Estimates, from a fitted model

For each compound: ML-estimated compression modulus [GPa]; ML-estimated melting point [K]; ML-estimated CTE [10⁻⁶/K]
Mg₀.₀₀₁Co₀.₉₉₆CFe₀.₀₀₃O₃: 126 1300 12.5
Sr₂HoSbO₆: 147 2500 8.2
YAl2O4: 186 2200 7.5
Zr₃NiO (space group No. 63): 155 1900 9.4
PrBiO₃: 87 1700 12.1
LaV₀.₉₅Ru₀.₀₅O₄: 106 1800 6.0
YZn₂Pt₂C (space group No. 139): 155 1600 10.1
Fe₃P₀.₄₉S₀.₅₁: 152 1300 11.1
RuIn₂.₉₇Zn₀.₀₃: 83 1200 11.8
MoAs: 178 1900 8.0
RbMnAsO₄: 49.5 1300 16.2
CaIF: 24.4 1100 25.1
MnSi₄: 142 1400 9.7
V0.92Sb0.276P0.644O4: 60 1200 10.1
Zn₀.₅Fe₀.₅Se: 53 1500 9.3
Sr4Si3Ag2SeO13: 89 1500 12.4
Ba2Se4Ir: 51 1500 13.3
Mg₀.₉₇Ga₀.₇₉₂Fe₁.₁₈₈O₄: 179 1800 8.3
Sm₂Pb₂O₇: 163 1800 9.6
Ba0.77Nd0.23FeO2.833: 140 1700 11.3
Mg₃Al₀.₉₆Te₀.₀₄Ni₂: 83 1100 16.4
RbSrVO4: 49.1 1500 19.3
MnCu4Zn3: 107 1000 19.9
NiMoC₂: 272 1900 7.1
MnAsIr: 144 1400 11.1
HfFeSi₂: 174 1900 10.0
EuSeO₄ (space group No. 62): 72 1200 13.5
CsCuF₃: 30.2 960 22.0
Cs₃VO₄: 30.7 1300 27.0
BaCe0.9Y0.1O2.925: 107 2200 8.9
KI₃Cl₄: 9.5 370 46.1
BaZn(CO3)2 (space group P21/m): 65 1200 17.5